Surrogate-model predictions

{"compound": "4H-SiC", "system": "Mg atom occupying a Si site next to a N atom at an interstitial site", "method": "ML-estimated HSE06", "pair binding energy at total charge -2 [eV]": 0.53}
{"compound": "zinc-blende InP", "space_group": "F-43m", "system": "Al atom occupying an In site paired with Ga on the In site", "method": "ML-predicted HSE06", "binding energy with pair and constituents neutral [eV]": -0.04}
{"compound": "germanium", "system": "Te on Ge's site next to interstitial N", "method": "ML-HSE06", "reaction energy gain for Te_Ge(+2) + N_i(-1) → Te_Ge–N_i(+1) [eV]": 1.09}
{"compound": "bulk 2H-WS2", "system": "complex of an Al atom occupying a W site and Ni in place of one W atom", "method": "surrogate HSE06", "energy lowering upon pairing, Al_W(-1) + Ni_W(0) → Al_W–Ni_W(-1) [eV]": 0.19}